crystal	symmetry	functional	remark	ω_max(Γ) [cm^-1]
Ni3NbTeP2O14	C2/m	ML-r2SCAN+U	without LO-TO splitting	1126
HfAs2O5	C2/c	ML-r2SCAN	without LO-TO splitting	882
Co2P (dicobalt phosphide)	P-62m	ML-r2SCAN	without LO-TO splitting	449
IrBa3O5	Immm	ML-r2SCAN	without LO-TO splitting	674
SnTeO4	P213	ML-HSEsol	without LO-TO splitting	843
KGa(SO4)2	P-3	ML-r2SCAN+U	without LO-TO splitting	1276
Pt17Se15	Pm-3m	ML-r2SCAN	without LO-TO splitting	271
InPdF6	P-1	ML-r2SCAN	without LO-TO splitting	575